Surrogate-model predictions

Fe(100) (Im$\bar{3}$m)/BaTe$_{3}$(001) (P$\bar{4}$2$_{1}$m) interface | ML-r2SCAN+rVV10 (remark: this method failed a lab check: work of separation) | work of separation (WoS) 1.9 J/m2
ZrTe(10$\bar{1}$0) (P$\bar{6}$m2)/TiPtSn(100) (F$\bar{4}$3m) interface | ML-r2SCAN+rVV10 (remark: this method failed a lab check: work of separation) | work of separation (WoS) 1.2 J/m2
I4/mcm Ta2Si(101) on P-3m1 SrMg2As2(0001) | ML-r2SCAN+rVV10 (remark: this method failed a lab check: work of separation) | work of separation (WoS) 1.8 J/m2
ZrTe$_{5}$(010) (Cmcm)/Ni$_{2}$B(101) (I4/mcm) interface | ML-r2SCAN+rVV10 | work of separation (WoS) 1.1 J/m2
CuAl$_{2}$(101) (I4/mcm)/NbN(10$\bar{1}$0) (P$\bar{6}$m2) interface | ML-r2SCAN+rVV10 | work of separation (WoS) 2.3 J/m2
NiAl(110) (Pm$\bar{3}$m)/CuAl$_{2}$(110) (I4/mcm) interface | ML-r2SCAN+rVV10 | work of separation (WoS) 2.8 J/m2
Pd(001) on TiSi(001) (FeB structure) | ML-r2SCAN+rVV10 (remark: this method has passed no lab check, and failed one on pairs that react) | interfacial cleavage energy 4.2 J/m2
Nb$_{3}$S$_{4}$(10$\bar{1}$0) (P6$_{3}$/m)/AgAlS$_{2}$(101) (I$\bar{4}$2d) interface | ML-r2SCAN+rVV10 (remark: this method failed a lab check: work of separation) | work of separation (WoS) 1 J/m2
P63mc CdSe(10-10) on I4/mmm Ba2ZnN2(101) | ML-r2SCAN+rVV10 | work of separation (WoS) 1.2 J/m2
Zn(0001) in contact with YVO$_{4}$(110) | ML-r2SCAN+rVV10 (remark: this method failed a lab check: a work of adhesion's change between two substrates) | interfacial cleavage energy 0.4 J/m2
Im-3m W(111) on F-43m ZnS(111)B | ML-r2SCAN+rVV10 (remark: this method failed a lab check: work of separation) | work of separation (WoS) 2.2 J/m2
Re(0001) (P6$_{3}$/mmc)/YSi$_{2}$(10$\bar{1}$0) (P6/mmm) interface | ML-r2SCAN+rVV10 | work of separation (WoS) 3.7 J/m2
Fm-3m ScB12(100) on P63/mmc Nb2GaC(0001) | ML-r2SCAN+rVV10 | work of separation (WoS) 4.8 J/m2
Mg(0001) (P6$_{3}$/mmc)/Sc$_{2}$Te$_{3}$(001) (Fddd) interface | ML-r2SCAN+rVV10 (remark: this method failed a lab check: work of separation) | work of separation (WoS) 0.6 J/m2
Fm-3m ZrO2(110) on R-3 MnTiO3(01-12) | ML-r2SCAN+rVV10 | work of separation (WoS) 2.1 J/m2
Zn(0001) (P6$_{3}$/mmc)/Nb$_{3}$S$_{4}$(10$\bar{1}$0) (P6$_{3}$/m) interface | ML-r2SCAN+rVV10 | work of separation (WoS) 1.4 J/m2